Approximate values from a learned model for possibly hypothetical materials (not calculations):

F-43m ZnSe(110) on I-42m Cu2HgSiTe4(103) by ML-r²SCAN+rVV10 with HSE06 band edges => conduction offset (film less substrate) 0.66 eV
Cu3NbSe4(100) [P-43m]/Cs2S3(010) [Cmc21] stack by ML-r²SCAN+rVV10 with HSE06 band edges => conduction offset (film less substrate) -0.67 eV
P4/nmm NdSF(001) on P42/mnm TiO2(110) by ML-r²SCAN+rVV10 with HSE06 band edges (remark: 4f levels left out) => conduction offset (film less substrate) -0.07 eV
MgAl2Se4(0001) [R-3m]/GaAs(110) [F-43m] stack by ML-r²SCAN+rVV10 with HSE06 band edges => conduction offset (film less substrate) 0.43 eV
La2O2Se(0001) [P-3m1]/KI(100) [Fm-3m] stack by ML-r²SCAN+rVV10 with HSE06 band edges => conduction offset (film less substrate) -0.24 eV
PbTe(100) [Fm-3m]/BaAl2Te4(100) [P4/nbm] stack by ML-r²SCAN+rVV10 with HSE06 band edges => conduction offset (film less substrate) -0.56 eV
La2O3(110) [Ia-3]/YAlO3(100) [Pnma] stack by ML-r²SCAN+rVV10 with HSE06 band edges => conduction offset (film less substrate) -1.38 eV
AlGaN2(010) [Pmc21] [wurtzite (10-10)]/WSe2(0001) [P63/mmc] stack by ML-r²SCAN+rVV10 with HSE06 band edges => conduction offset (film less substrate) 1.51 eV
P63mc ZnS(10-10) [4H polytype] on P4/nmm BiOF(001) by ML-r²SCAN+rVV10 with HSE06 band edges => conduction offset (film less substrate) 1.07 eV
KBr(100) [Fm-3m]/Ba2ZrS4(001) [I4/mmm] stack by ML-r²SCAN+rVV10 with HSE06 band edges => conduction offset (film less substrate) 2.29 eV
Dy2O3(110) [Ia-3]/Si(111) [Fd-3m] stack, coincidence cell 2 by ML-r²SCAN+rVV10 with HSE06 band edges (remark: 4f levels left out) => conduction offset (film less substrate) 0.90 eV
Pnma BaCO3(001) on P42/mnm MgSb2O6(100) by ML-r²SCAN+rVV10 with HSE06 band edges => conduction offset (film less substrate) 5.15 eV
RuTe2(100) [Pa-3]/ZrO2(101) [P42/nmc] stack by ML-r²SCAN+rVV10 with HSE06 band edges => conduction offset (film less substrate) -2.45 eV
ZnS(110) [F-43m]/SnF4(001) [I4/mmm] stack by ML-r²SCAN+rVV10 with HSE06 band edges => conduction offset (film less substrate) 2.73 eV
TiO2(100) [P42/mnm]/In2Se3(10-10) [P61] stack by ML-r²SCAN+rVV10 with HSE06 band edges => conduction offset (film less substrate) -0.54 eV
Al2O3(0001) [R-3c]/Mg2PN3(100) [Cmc21] stack, coincidence cell 2 by ML-r²SCAN+rVV10 with HSE06 band edges => conduction offset (film less substrate) 0.36 eV